Within ML-r2SCAN, the cobalt nickel aluminum silicide Co3NiAlSi3 (Pm, monoclinic) is found to have an unscreened plasma frequency of 3.15 eV.

Within ML-r2SCAN, the Mo-Cr-Rh compound MoCrRh6 (P-6m2, hexagonal) is found to have an unscreened plasma frequency of 4.36 eV.

Within ML-r2SCAN, the rhodium platinum telluride RhPt2Te4 (Fd-3m, cubic) is found to have an unscreened plasma frequency of 3.09 eV.

Within ML-r2SCAN, the lanthanum gallium silicide LaGa5Si2 (Immm, orthorhombic) is found to have an unscreened plasma frequency of 6.00 eV.